# Values estimated by a neural network for real and hypothetical materials

With ML-hybrid DFT (HSE06), we obtain for a Se-on-Si antisite defect (SeSi) in Si<sub>4</sub>Te<sub>5</sub>Se<sub>3</sub> in P2<sub>1</sub>/c (remark: further charges may be stable) a transition level above valence band (+1/0) of 0.38 eV.
With ML-r²SCAN+rVV10, we obtain for Tl<sub>8</sub>NpO<sub>6</sub> in R-3 an electron effective mass of 1.02 m_e.
Calculations on Dy3SbO7 in P-43m with ML-DFT (r2SCAN) yield an electronic permittivity of 4.03.
With ML-r²SCAN with HSE06 band edges, we obtain for a substitutional S impurity at the P site (SP) in PtP<sub>3</sub> in P-1 (in the growth environment that most promotes this defect) (remark: further charges may be stable) a formation energy with Fermi level in mid gap of 0.78 eV.
With ML-DFT (r2SCAN), we obtain for Cu<sub>7</sub>Te<sub>4</sub> in P-3m1 a formation energy of -0.03 eV/atom.
Calculations on Tl and Pb on each other's sites in TlPb7 in Fm-3m (charge: 0) with ML-DFT (r2SCAN) yield an energy to exchange two nearby atoms of -0.05 eV.
With ML-hybrid DFT (HSE06), we obtain for In<sub>2</sub>CoZr<sub>2</sub>Se<sub>6</sub> in C2/m a predicted band gap of 0.33 eV.
Calculations on glassy As<sub>25</sub>Te<sub>32</sub>Se<sub>43</sub> (at.%) with ML-r²SCAN+rVV10 (remark: a learned potential made the glass) yield a formation energy of 0.04 eV/atom.
With ML-hybrid DFT (HSE06), we obtain for a Se-on-W antisite defect (SeW) in W<sub>7</sub>Se<sub>22</sub> in P1 (remark: further charges may be stable) a transition level above valence band (+1/0) of 0.29 eV.
With ML-HSE06+SOC, we obtain for Si/Si0.75Ge0.25 on Si0.5Ge0.5(001) (remark: this method failed a lab check) a hole barrier from the first layer into the second of -0.12 eV.
With ML-r²SCAN with HSE06 band edges, we obtain for Cr3Si on H-terminated diamond(001) (remark: this method failed a lab check) an electron barrier of 4.91 eV.
Calculations on K2LaAlTe4 in I-42m with ML-DD-r²SCANH with spin-orbit coupling yield a predicted band gap of 2.37 eV.
Calculations on MnIn<sub>2</sub>Ag<sub>2</sub> in Pmmm with ML-r²SCAN, from the Fermi surface yield a mean plasma frequency of 4.75 eV.
With ML-r²SCAN+rVV10 with HSE06 band edges, we obtain for single-layer MoSSe (S side down) supported on TiN(100) (remark: this method failed a lab check) an electron barrier of 0.14 eV.
With ML-DFT (r2SCAN), we obtain for HfTi<sub>2</sub>VAlN<sub>3</sub> in P4/mmm a shear modulus of 146 GPa.
With ML-r²SCAN+rVV10, we obtain for the (010) surface of Ce8Se9S3 in P-1 (from the bulk band edges) an ionization potential of 4.22 eV.